Surrogate-model predictions

At the surrogate r2SCAN+rVV10 level, a film of Pnnm Zr₂Se (100) on R-3m KDyS₂ (0001) (remark: this method failed a lab check: work of separation) shows a work of interfacial separation of 0.28 J/m². At the surrogate r2SCAN+rVV10 level, Pm-3m Sr3SnO(100) on P-62m TaN(10-11) shows a work of interfacial separation of 2.03 J/m². At the surrogate r2SCAN+rVV10 level, Pb(111) on NaTaO3(001) (orthorhombic perovskite structure) (remark: this method failed a lab check: a work of adhesion's change between two substrates) shows a work of separation (WoS) of 0.37 J/m². At the surrogate r2SCAN+rVV10 level, Mo₂C (101) covered by V (110) (remark: this method has passed no lab check, and failed one on pairs that react) shows a work of separation (WoS) of 5.13 J/m². According to surrogate r2SCAN+rVV10, a film of R-3m CuCrO₂ (1-102) on Cmcm CsCuO (110) has a work of interfacial separation of 0.53 J/m². According to surrogate r2SCAN+rVV10, a film of Cmcm CaTi₂O₄ (010) on P6₃/mmc Cd (0001) has a work of interfacial separation of 1.29 J/m². At the surrogate r2SCAN+rVV10 level, P-3m1 Ta2C(01-11) on Pnma YScO3(100) (remark: this method failed a lab check: work of separation) shows a work of interfacial separation of 1.96 J/m². At the surrogate r2SCAN+rVV10 level, a film of Pm-3m AuZn (110) on Fm-3m Cu (100) shows a work of interfacial separation of 3.04 J/m².